Surrogate-model predictions

* orthorhombic Ag$_3$Sn(001)/tetragonal BaS$_3$(100) interface: surrogate r2SCAN+rVV10 (remark: this method failed a lab check: work of separation) interfacial work of separation 0.69 J m⁻²
* rhombohedral CuAlO$_2$(01$\bar{1}$2)/cubic BaSnO$_3$(110) interface: surrogate r2SCAN+rVV10 interfacial work of separation 1.65 J m⁻²